# Machine-learning estimates for known or invented materials (not calculations)

Calculations on the TiFeBi2O6(010) surface in #7 with ML-r²SCAN+U yield an ionisation energy of 4.59 eV. Calculations on the AuKBr2Cl2(100) surface in #15 with ML-r2SCAN meta-GGA yield an ionisation energy of 6.95 eV. Calculations on the MgCaTe2(01-12) surface in #166 with ML-r²SCAN+rVV10 yield an ionisation energy of 5.40 eV. Calculations on the ordered BeTe0.25S0.75(11-20) surface in #160 with ML-r²SCAN+rVV10 yield an ionisation energy of 5.55 eV.